Surrogate-model predictions

ML-hybrid DFT (HSE06) gives Sr on Zn's site next to interstitial Cr in ZnTe (F-43m) (remark: shallow levels aren't counted) a trap level E$_{t}$ − E$_{v}$ (+/2+) of 0.24 eV.
ML-hybrid DFT (HSE06) predicts that the ($\mathrm{Ba_{Zr}}$–$\mathrm{Nb_{Zr}}$) defect complex in monoclinic zirconium oxide (remark: shallow levels aren't counted) has a trap depth E$_{c}$ − E$_{t}$ (2-/-) of 0.98 eV.